# A fitted model's guesses for possibly hypothetical materials

We ran ML-r2SCAN+rVV10 on monolayer Bi2Te3 on Cd(0001) and found that its work per unit area to rigidly separate the interface is 0.47 J m-2.

When single-layer phosphorene/bismuth(01-12) is calculated with ML-r2SCAN+rVV10, the work per unit area to rigidly separate the interface is 0.40 J m-2.